Predictions of a model fitted to DFT

ML-r2SCAN+rVV10 run on rhombohedral B₁₃C₂(01-12)/tetragonal CuInS₂(101) junction (remark: this method failed a lab check) finished: ideal work of separation (W_sep) = 2.2 J/m2
ML-r2SCAN run on Au₈Fe₅Ir₃Si₄ (No. 123), Au_Fe–Fe_Au double antisite, charge: 0 finished: close anti-site pair energy = 0.1 eV
ML-r2SCAN run on amorphous SiO₂/HfO₂ interface modified by an oxide layer of 75 at.% Lu and 25 at.% Sn on a cation basis (remark: a learned potential made the glass; this method failed a lab check; the HfO2 is largely crystalline) finished: ΔVt = -0.20 V
an ML model of the study of adsorption in HSE06+D4 (starting from r2SCAN's structures) run on (10-10)-oriented Co₃Si₂Th surface (No. 191) finished: adsorption energy E_ads of CO calculated using HSE06 with the D4 dispersion correction = -2.7 eV
ML-r2SCAN+rVV10 run on CoAl(110) on Sn-ended Ti2SnC(0001) (211 MAX structure) (remark: this method failed a lab check) finished: separation work = 2.7 J/m2
ML-r2SCAN+rVV10 run on amorphous Se-Ge-S-P (30 at.% Ge, 13 at.% S and 11 at.% P, balance Se) (remark: a learned potential made the glass) finished: gravimetric density = 3.9 g/cm³
ML-r2SCAN run on amorphous S-Ti-Te (32 at.% Ti and 27 at.% Te, balance S) (remark: a learned potential made the glass) finished: zero-frequency dielectric constant = 26
ML-r2SCAN+rVV10 run on KLaNa₂Pb₄SSe₇ (No. 141) finished: predicted band gap = 0.4 eV
ML-r2SCAN with HSE06's shift run on amorphous Hf50Si50 oxynitride with 30% N (remark: a learned potential made the glass; this method failed a lab check) finished: predicted Tauc band gap = 4.2 eV
ML-r2SCAN+rVV10 run on La₅O₄ (No. 129) finished: E_form = -2.7 eV/atom
ML-r2SCAN+rVV10 with HSE06 band edges run on AsN₃Se₂ (No. 156), arsenic monovacancy, growth conditions giving the lowest defect formation energy (remark: further charges may be stable) finished: formation energy for EF in the middle of the band gap = 1.4 eV
ML-PBEsol run on (001)-oriented Au₂BaZn₆ surface (No. 123) finished: work function Φ = 1.9 eV
ML-r2SCAN run on LaCe3O6 (C2/m), (010) surface finished: IP = 1.9 eV
ML-HSE06 run on Sr2Mg2O2SeS (P3m1), O vacancy (remark: further charges may be stable) finished: (+1/0) level relative to the valence band maximum = 2.3 eV
ML-r2SCAN+rVV10 with HSE06 band edges run on Pt₃Sn(111)/ML SnS (remark: this method failed a lab check) finished: Schottky barrier to the conduction band = 1.1 eV
ML-r2SCAN run on L21 Co₂GeSc finished: K0 = 148 GPa
ML-r2SCAN run on (001)-oriented In₅Zn₃ surface (No. 123) finished: work function Φ = 4.1 eV
ML-r2SCAN+D3 run on amorphous Te-Se-Ge (28 at.% Se and 27 at.% Ge, balance Te) (remark: a learned potential made the glass) finished: predicted gap without tail states = 1.1 eV
ML-r2SCAN run on CdMn2AlS4 (I-42m) finished: average electron effective mass = 0.7 mₑ
ML-r2SCAN+rVV10 run on R-3m LiPb(10-11) on F-43m InSb(110) (remark: this method failed a lab check) finished: ideal work of separation (W_sep) = 0.9 J/m2
ML-r2SCAN with HSE06's shift run on amorphous Sb37Ge5Ta58 (remark: a learned potential made the glass; this method failed a lab check) finished: predicted Tauc band gap = 2.2 eV
ML-r2SCAN+rVV10 run on amorphous Sc80Se15Ge5 oxide (remark: a learned potential made the glass) finished: gravimetric density = 4.1 g/cm³
ML-r2SCAN+rVV10 run on Bi₄SnY₅ (No. 87) finished: K0 = 59 GPa
ML-r2SCAN+rVV10 with HSE06 band edges run on P63/mmc AuSn(10-10) on Immm Na2PtO2(011) (remark: this method failed a lab check) finished: Schottky barrier to the conduction band = 2.1 eV
ML-r2SCAN run on AGSe (No. 122) finished: average linear thermal expansion coefficient at 300 K = 7 10⁻⁶/K
ML-r2SCAN+rVV10 run on Sb₂Sr₂Zn (No. 72), neutral zinc monovacancy, Zn-rich growth conditions finished: energy of formation = 1.1 eV
ML-r2SCAN run on (310)-oriented AlPd₈Si₂ surface (No. 12) finished: surface energy = 1.5 J/m2
ML-PBEsol run on (0001)-oriented Pt₃SrY₂ surface (No. 164) finished: work function Φ = 2.4 eV
ML-r2SCAN run on AuTi/amorphous SiO₂ interface (remark: a learned potential made the glass) finished: ideal work of separation with unrelaxed surfaces = 1.1 J/m2
ML-r2SCAN+rVV10 run on As₂CsPb₂Rb (No. 156) finished: K0 = 26 GPa
an ML model of a learned potential run on amorphous Ga8Ge14Se64Te14 finished: specific mass = 4.4 g/cm³
ML-r2SCAN run on LaPd₂Si₂ (No. 139) finished: room-temperature resistivity = 19 micro-ohm cm